Values estimated by a neural network (not simulated directly)

| formula | space group | system | functional | remark | result |
|---|---|---|---|---|---|
| Li2Mn3Ag3I8Cl6 | R3m | - | ML-r2SCAN+U | - | predicted band gap 0.0 eV |
| melt-quenched amorphous Si₀.₄₆Al₀.₄₂Mg₀.₁₂Ox | - | - | ML-r2SCAN+rVV10 | a learned potential made the glass | formation energy -3.1 eV per atom |
| trigonal V₄GeSi₃As₄ | P3̄1m | - | ML-r2SCAN meta-GGA | - | intrinsic resistivity at 300 K 46 micro-ohm cm |
| Si₀.₅₆₂₅Ge₀.₄₃₇₅/Si₀.₁₂₅Ge₀.₈₇₅ heterojunction, (110) orientation, at the in-plane lattice constant of GaAs | - | - | ML-HSE06 + SOC | this method failed a lab check | valence-band edge of the first layer above that of the second layer -0.3 eV |
| InP/In₀.₈₁₂₅Al₀.₁₈₇₅As heterojunction, (110) orientation, at the in-plane lattice constant of GaAs | - | - | ML-HSE06 + SOC | this method failed a lab check | valence-band edge of the first layer above that of the second layer -0.5 eV |
| HfN deposited on Ge (110) | - | - | ML-r2SCAN meta-GGA | - | interfacial energy γ 1.4 J/m^2 |
| Ca2Ge | Pnma | neutral Ge vacancy, Ge-rich | ML-r2SCAN meta-GGA | - | formation enthalpy 3.2 eV |
| CsTmSiS4 | P212121 | - | ML-r2SCAN and r2SCAN+rVV10 | - | low-frequency dielectric constant 9 |